- Sr₀.₅Pb₀.₅Zr₀.₅Hf₀.₅O₃/BaSn₀.₂₅Zr₀.₇₅O₃ grown on KTaO₃(001): an ML model of a dielectric-dependent hybrid with spin–orbit coupling (remark: this method failed a lab check) valence band lineup (Sr₀.₅Pb₀.₅Zr₀.₅Hf₀.₅O₃ measured from BaZr₀.₇₅Sn₀.₂₅O₃) 1.3 eV
- LaGaO₃/K₀.₅Ag₀.₅Ta₀.₅Sb₀.₅O₃ grown on LSAT(001): an ML model of a dielectric-dependent hybrid with spin–orbit coupling (remark: this method failed a lab check) valence band lineup (LaGaO₃ measured from K₀.₅Ag₀.₅Ta₀.₅Sb₀.₅O₃) -0.1 eV
- BaSn₀.₅Zr₀.₅O₃/KNb₀.₅Ta₀.₅O₃ grown on PrScO₃(001): an ML model of a dielectric-dependent hybrid with spin–orbit coupling (remark: this method failed a lab check) valence band lineup (BaZr₀.₅Sn₀.₅O₃ measured from KTa₀.₅Nb₀.₅O₃) -0.5 eV
- PbSn₀.₂₅Hf₀.₇₅O₃/SrSnO₃ grown on NdScO₃(001): an ML model of a dielectric-dependent hybrid with spin–orbit coupling (remark: this method failed a lab check) valence band lineup (PbHf₀.₇₅Sn₀.₂₅O₃ measured from SrSnO₃) 1.3 eV